Learned estimates of DFT results for known or invented materials (not calculations)

With ML-r2SCAN+rVV10, we obtain for neodymium scandate (100) on a palladium silicide (11-21) substrate (remark: this method failed a lab check) a work of separation of 1.60 J/m². With ML-r2SCAN+rVV10, we obtain for amorphous As23Ga10S67 (remark: a learned potential made the glass) a density of 2.94 g/cm³. With ML-DFT (r2SCAN), we obtain for CuSr<sub>2</sub>Si<sub>6</sub>SeN<sub>9</sub> [#123] a formation energy of -1.24 eV/atom. With ML-r2SCAN+rVV10, we obtain for potassium magnesium fluoride (100) on a tungsten carbide (10-10) substrate (remark: this method failed a lab check) a work of separation of 0.55 J/m².